Every entry in this file is a machine-learned estimate of what the listed functional would return, not a calculated or measured result. Some random noise has been added.

In the case of lithium(110) bonded to B-terminated titanium diboride (0001) (aluminium diboride structure) with B at 8.8 atoms per nm² in between (remark: not checked against measurements), the interfacial work of separation (both surfaces relaxed, impurity retained by the one that binds it more strongly) from ML-r2SCAN meta-GGA is about 2.78 J m-2.
System: a pair made of substitutional yttrium and a chlorine interstitial in Si-I; functional: ML-HSE06 hybrid DFT; Eb (neutral defects, positive means attraction): about 2.5 eV.
With the ML-r2SCAN meta-GGA functional, the segregation energy (minimum dopant energy over interface sites minus its energy within the semiconductor) for Ge at a site normally held by Si at the buried interface of BaGe6-covered silicon(110) (remark: an idealized interface) works out to 0.1 eV.
For the Si-Sb pair (Si_Al–Sb_As) in B3 aluminium arsenide, the E_bind (energy cost of separating the pair) for neutral defects at the ML-HSE06 hybrid DFT level of theory is 0.4 eV.
If ML-HSE06 hybrid DFT is used for a vacancy decorated with two N and one Ge on adjacent substitutional sites in silicon-I, the resulting total binding energy (fully separated minus clustered, neutral charge states throughout) is 5.4 eV.
ML-r2SCAN meta-GGA | the interface between chromium(110) and tantalum nitride (10-10) (tungsten carbide structure) containing 2/3 ML of S (remark: not checked against measurements) | relaxed film-substrate work of separation | 0.0 J m-2
The ML-r2SCAN meta-GGA data give the segregation energy per dopant atom for interstitial B placed at the divanadium carbide-on-silicon(001) interface (remark: an idealized interface) as -3.52 eV.
As for silver(111) deposited over Cl impurities at 7.6e14 cm⁻² on lanthanum oxyorthosilicate (-101) (X1 oxyorthosilicate structure) (remark: this method failed a lab check: a work of adhesion's change between two substrates), the relaxed film-substrate work of separation with ML-r²SCAN+rVV10 comes out at 0.63 J m-2.
With exchange and correlation described by ML-HSE06 hybrid DFT, the binding energy (positive if they attract) (between neutral defects) for the nitrogen-tantalum pair (N_{i}–Ta_{i}) in bixbyite In2O3 is 4.8 eV.
We report the ML-HSE06 hybrid DFT binding energy (positive if they attract) (between neutral defects) for Si on Mo's site next to interstitial Zr in 2H-MoS2 (P63/mmc) as about 1.9 eV.
As for Sn substituting for Ge at the plane of contact between strontium and germanium(001) (remark: an idealized interface), the interface segregation energy (referenced to the dopant inside the semiconductor, negative if the best interface site attracts it) with ML-r2SCAN meta-GGA comes out at about -1.01 eV.
The E$_{b}$ (isolated defects minus complex) for neutral pair from neutral constituents that ML-HSE06 hybrid DFT assigns to the platinum-tellurium pair (Pt$_{B}$–Te$_{As}$) in cubic boron arsenide (F$\bar{4}$3m) is 0.5 eV.
The ML-r²SCAN+rVV10 number for the relaxed adhesion energy (work per area to split the interface, minimized over which surface keeps the impurity) of iridium(111) bonded to zinc aluminate (001) (spinel structure) with 9.2e14 N atoms per square centimetre in between (remark: this method failed a lab check: a work of adhesion's change between two substrates) is about 0.6 J m-2.
Applied to Sn on Zn's site next to interstitial Co in InGaZnO4 (P2/m, an ordered alloy), ML-HSE06 hybrid DFT gives the complex binding energy (energy released on pairing) for neutral defects as -0.4 eV.
